# Values estimated by a neural network for real and hypothetical materials (not first-principles results)

## BeGeP$_{2}$ [Pna2$_{1}$], Mn substituting for Ge
ML-HSE06 results
remark: further charges may be stable
(0/−1) thermodynamic transition level above the valence band edge: 0.35 eV

## AgGeSiP$_{3}$ [Cm], Sc substituting for Ge
ML-r2SCAN with HSE06 band edges results
remark: further charges may be stable
(0/−1) thermodynamic transition level above the valence band edge: 0.01 eV

## BaY$_{2}$Si$_{3}$O$_{10}$ [P2$_{1}$/m], Zr substituting for Y
ML-DD-RSH-CAM results
remark: further charges may be stable
(0/−1) thermodynamic transition level above the valence band edge: 8.13 eV

## ordered CdSe$_{0.75}$S$_{0.25}$ [Pmm2], Li substituting for Cd
ML-HSE06 results
remark: further charges may be stable
(0/−1) thermodynamic transition level above the valence band edge: 0.06 eV